Predictions of a model fitted to DFT for possibly hypothetical materials (not first-principles results):

[ML-r2SCAN+rVV10] single-layer BiOI contacted by Nb2CS2: unrelaxed work of adhesion = 0.3 J/m2
[ML-r2SCAN+rVV10] single-layer PtTe2 contacted by NbN(100): unrelaxed work of adhesion = 1.3 J/m2
[ML-r2SCAN+rVV10] single-layer ZrS3 contacted by ZrSiTe: unrelaxed work of adhesion = 0.3 J/m2
[ML-r2SCAN+rVV10] single-layer SnS2 contacted by Ti2CCl2: unrelaxed work of adhesion = 0.2 J/m2
[ML-r2SCAN+rVV10] single-layer BiOBr contacted by Pt(110): unrelaxed work of adhesion = 0.7 J/m2
[ML-r2SCAN+rVV10] monolayer h-BN on TiN(110): unrelaxed work of adhesion = 0.7 J/m2
[ML-r2SCAN+rVV10] single-layer BiOCl contacted by W(111): unrelaxed work of adhesion = 0.8 J/m2
[ML-r2SCAN+rVV10] monolayer InSe on Ru(11-20): unrelaxed work of adhesion = 4.3 J/m2